CdH5S6N4Cl4 (C2/c)
functional: ML-r2SCAN+rVV10
density ρ: 2.5 g/cm3

non-crystalline In0.52Al0.29W0.19O1.785
functional: ML-r2SCAN+rVV10
remark: a learned potential made the glass
cation coordination number (mean): 5.3

Y2PtAg2 (C2/m)
functional: ML-r2SCAN
density of states at the Fermi level: 0.54 per eV per atom

Li2TlFeO4 (I-42m)
functional: ML-r2SCAN
electron effective mass along the c axis: 0.5 m₀

Li3CuTe2 (P1)
functional: ML-r2SCAN
v_l: 3.6 km/s

Y4Si2O7Te3 (I41/amd)
functional: ML-r2SCANh
magnetic moment per atom: 0.00 Bohr magnetons per atom

Y2ZrNi6Sb6 (Immm)
functional: ML-r2SCAN
stiffness coefficient c12: 75 GPa

KP5 (Pna21)
functional: ML-r2SCAN
unsigned hydrostatic piezo coefficient d_h: 4.5 pC/N

HfTiB3Mo20 (Cm)
functional: ML-r2SCAN
L*: 82

TaLaAg (Cmme)
functional: ML-r2SCAN
imaginary part of the interband dielectric function at 1 eV: 38

Y2Tm3Ta (R-3m)
functional: ML-r2SCAN
stiffness coefficient c12: 32 GPa

MgFeGeF (P4/nmm)
functional: ML-r2SCAN+rVV10
plasmonic figure of merit −ε′/ε″ at 633 nm: 0.0